Neural-network predictions for possibly hypothetical materials (not first-principles results):

GeInTeS in No. 9 was studied in ML-r2SCAN+rVV10, where its predicted V(∂E_g^dir/∂V) equals 1.6 eV.
Ge6H6OS4 in No. 156 was studied in ML-r2SCAN+rVV10, where its predicted V(∂E_g^dir/∂V) equals 1.8 eV.
Pb2CrSbO6 in P-1 was studied in ML-r2SCAN+U, where its predicted V(∂E_g^dir/∂V) equals -1.4 eV.
Within ML-r²SCAN, SrY2PtO6 in P21/c is found to have a predicted V(∂E_g^dir/∂V) of -2.5 eV.
Within ML-r2SCAN+rVV10, KSbTeSe in No. 57 is found to have a predicted V(∂E_g^dir/∂V) of 1.0 eV.
Within ML-r²SCAN, Ba2Zn2ClF7 in No. 11 is found to have a predicted V(∂E_g^dir/∂V) of -3.5 eV.
Within ML-r2SCAN+rVV10, ordered SrTe0.5S0.5 in No. 141 is found to have a predicted V(∂E_g^dir/∂V) of 2.7 eV.
Sc5Al3Te5Se13 in No. 121 was studied in ML-r2SCAN+rVV10, where its predicted V(∂E_g^dir/∂V) equals 1.1 eV.
Within ML-r2SCAN+rVV10, Hf3Zr2Sn6O22 in No. 1 is found to have a predicted V(∂E_g^dir/∂V) of -8.3 eV.
Within ML-r²SCAN, Hf(C2O4)(OH)2 in No. 15 is found to have a predicted V(∂E_g^dir/∂V) of -0.3 eV.
TeZrO4 in No. 18 was studied in ML-r²SCAN, where its predicted V(∂E_g^dir/∂V) equals 1.9 eV.
Mn3Ga4V6O24 in No. 2 was studied in ML-r2SCAN+U, where its predicted V(∂E_g^dir/∂V) equals 4.7 eV.
Within ML-r²SCAN, AgZn2InO4 in No. 121 is found to have a predicted V(∂E_g^dir/∂V) of -0.1 eV.
Within ML-r²SCAN, MgNb4S11 in No. 14 is found to have a predicted V(∂E_g^dir/∂V) of 0.9 eV.
PbPtP2O7 in Imma was studied in ML-r²SCAN, where its predicted V(∂E_g^dir/∂V) equals 0.6 eV.
C24H24N6O8Se2Mg in P-1 was studied in ML-r2SCAN+rVV10, where its predicted V(∂E_g^dir/∂V) equals 0.9 eV.